Machine-learning estimates, not calculations

estimated r²SCAN gives diffusion of Ta-site Pd via Ta vacancies in rock-salt tantalum carbide in Fm-3m, cubic a migration barrier of 4.22 eV.